Machine-learning estimates.

ML-r2SCAN meta-GGA run on AuTa gate on a-SiO2 (remark: a learned potential made the glass) finished: unrelaxed W_sep = 0.33 J m-2
ML-r2SCAN meta-GGA run on Ag2CdRuO4 [C2/m] finished: predicted band gap = 0.20 eV